Estimated by a model fitted to DFT

compound; space group; system; method; result
SiC; F-43m; Mn hopping via vacancies, 3C, on Si's site, paired with a vacancy of Si, charge +1; surrogate r2SCAN; diffusion barrier 5.81 eV
ZrO2; P21/c; 0 state of Si on O moving with a neighbouring V_O, monoclinic; surrogate r2SCAN; hopping barrier for long-range diffusion 2.6 eV
zinc-blende InP; -; diffusing Al interstitials, q = +1; ML-HSE06; kinetic barrier to long-range diffusion 1.2 eV